Estimates, from a fitted model

# ML-estimated melting temperature [K]
Sr11Lu6MoO22 (strontium lutetium molybdenum oxide), 2148
TiO3 (titanium oxide), 1233
Sc5Y11O24, 2572
Ca0.28Sr0.72F2 (calcium strontium fluoride), 1593
monoclinic I2O7 [C2/c], 483
intermetallic Pr3Tl5, 1355
ZrSO0.02Se0.98, 1525
Ba3Li3ZnSnP5, 1399